ML-r²SCAN predicts that amorphous Y34.8Al5.2O60 (remark: a learned potential made the glass) has a static dielectric constant of 17.3.
ML-r²SCAN gives ordered In0.5Ga0.5 [Pnma] a predicted band gap of 0.00 eV.
ML-r2SCAN+rVV10 predicts that La2HfV2Au2S11 [P-1] has an energy of formation of -1.32 eV/atom.
ML-r2SCAN+rVV10 gives P21/m HfTe3(001) on Cmce Ba2PdF6(100) (remark: this method failed a lab check) a work of separation of 0.26 J/m².
ML-r²SCAN gives Ca1 F7 Li5 [Cmcm] a bulk modulus of 68 GPa.
an ML model of a learned potential predicts that amorphous arsenic-sulfur (16 at.% As and 84 at.% S) has a density of 2.35 g/cm³.
ML-r²SCAN gives MoNi12Ga3 [P4/mmm] an energy of formation of -0.22 eV/atom.
ML-r2SCAN+rVV10 predicts that monolayer GaTe contacted by PtTe2 has a unrelaxed work of separation of 0.24 J/m².
ML-r²SCAN gives a (10-11) slab of Fe1 In3 Y8 [P63mc] a work function of 3.20 eV.
ML-r2SCAN+rVV10 with HSE06 band edges gives Ni (111) in contact with pseudobrookite-type Ta3N5 (110) an electron barrier of 0.51 eV.
ML-HSE06 gives AcLa3Cl4F8 [Cmcm] a predicted band gap of 6.75 eV.
ML-r²SCAN gives a dilute Ag solute in In [I4/mmm] a heat of solution from its element of 0.30 eV.